Surrogate-model predictions

1. α-quartz germanium oxide in P3_121, no. 152, phosphorus diffusing interstitially, charge state +1: ML-estimated HSE06 migration barrier 1.39 eV
2. gold, migration of the Ga_Au–V_Au pair: surrogate r2SCAN migration barrier 0.42 eV